Formula	Space group	Theory	Debye temperature of the mean phonon frequency [K]
GeLaNi	Pnma	ML-r2SCAN	242
ordered AgTe0.5S1.5	Cc	ML-r2SCAN	286
FeHfO4Zn	Imma	ML-r2SCAN+U	620
HgMg2NbO6	R3	ML-r2SCAN	642
Sr2AsF	Pmmn	ML-r2SCAN	284
LaNi3	I4/mmm	ML-r2SCAN	276
BaCaMgO6W	F-43m	ML-r2SCAN	635
CoThCl6	P42/mcm	ML-r2SCAN+U+rVV10	302